Estimates, from a fitted model

For each compound: ML-estimated volume per atom [Å³]; ML-estimated compression modulus [GPa]
SrCa6O(VO4)4, 14.0, 79
SrCd₁₁, 23, 47.6
Sr₃Fe₂Pb₃O₁₂, 13.6, 128
Cs₂B₄O₇ (No. 2), 14.6, 32.6
RhW, 14.5, 301
Ag₃Ti₂(PO₄)₂F₃, 12.6, 70
Re₂O₅F₄, 15.0, 15.5
Rb0.85Li2.15AlF6, 12.4, 42.8
Li4AlH12N, 8.6, 18.0
Sr₃Tb(CrP)₈, 17.4, 81
SrBa3La2Sb2O12, 15.8, 120
H₆P₃ClC₆O₂, 12.5, 10.2
HoLi₃Sb₅, 24, 43.3
BaLiGaO3, 14.0, 85
Rb4CO4, 21, 29.7
Ba₃EuRhPbO₇, 16.8, 95
AlTlOF₄, 12.3, 73
NdMnTeO₆, 13.0, 135
Hf₄Rh₂N, 16.3, 202
SiAg2Te3, 29, 38.6
Cs₂GePbBr₆, 38, 17.9
Ca₂Ga₂Ti₂O₉, 12.0, 127
AgC₅H₅O₄S₂, 11.8, 14.2
LaFe₀.₃₁Ru₀.₆₉AsO, 18.0, 104
Nd₂SeO₆ (No. 19), 13.8, 120
YbSeBrO₃, 17.2, 44.9
HoAl₂Ga₂, 18.9, 78
BaSeH₃Cl₃, 21, 19.9
Co₂₁Re₂Al₆, 11.8, 192
Zr₅Ir₂.₈Co₀.₂, 19.3, 150
K₂Al₃TeAs₃O₁₅, 13.8, 56
AlPd3, 14.3, 173